Estimated by a model fitted to DFT

estimated DFT-r2SCAN run on 3C-silicon carbide, interstitial Nb diffusion, q = +1 finished: migration barrier = 1.72 eV
ML-predicted DFT-HSE06 run on monoclinic zirconia, diffusion of O-site C via O vacancies, q = +2 finished: migration barrier = 2.3 eV
estimated DFT-r2SCAN run on wurtzite aluminum nitride, interstitial Ni diffusion, q = +1 finished: migration barrier = 1.06 eV
surrogate DFT-HSE06 run on rutile (titanium dioxide), O_i-F_O pair finished: binding energy Eb (energy cost of separating the pair) for F_O• + O_i• ⇌ (F_O–O_i)•• = 0.02 eV
estimated DFT-HSE06 run on baddeleyite-type hafnium oxide, Y_Hf-In_Hf pair finished: binding energy Eb (energy cost of separating the pair) for In_Hf• + Y_Hf× ⇌ (In_Hf–Y_Hf)• = 0.99 eV
estimated DFT-HSE06 run on diamond cubic silicon (No. 227), Mn_i-C_Si pair (remark: shallow levels aren't counted) finished: transition level ε(+2/+1) measured from the VBM = 0.25 eV
ML-predicted DFT-HSE06 run on alpha-alumina (No. 167), Sn_Al-Cd_Al pair (remark: shallow levels aren't counted) finished: transition level ε(0/-2) measured from the VBM = 6.23 eV
surrogate DFT-HSE06 run on β-gallium oxide, Cl_i-La_Ga pair finished: binding energy Eb (energy cost of separating the pair) for La_Ga• + Cl_i• ⇌ (La_Ga–Cl_i)•• = 0.18 eV